Estimates, from a fitted model

# ML-estimated atomic volume [Å³]; ML-estimated coefficient of thermal conductivity [W/(m K)]
Eu5Ga4, 28.8, 1.22
Ba2Nd6CrTe3O11, 18.69, 1.52
BaFe2H12Si2O14, 9.20, 2.23
Er3FGe3O10, 12.51, 2.49
CdGa1.7In0.3S4 (No. 82), 22.8, 2.16
LaNiOZn, 16.33, 10.7
O12P4Zr, 13.85, 3.52
CsRh5Se8, 20.5, 1.95
O4Rb2Te, 19.49, 1.53
In3Sr, 28.2, 21.7
AgCdO4P, 12.98, 1.78
I4/mmm RbKO, 22.9, 1.49
CrCa3S2O4, 15.52, 2.74
BaTi(GeO3)3, 14.12, 2.05
Br2FeH6P2S2Ti6, 13.11, 2.56
Tl3.9Rb0.1SnO4 (No. 19), 20.7, 0.86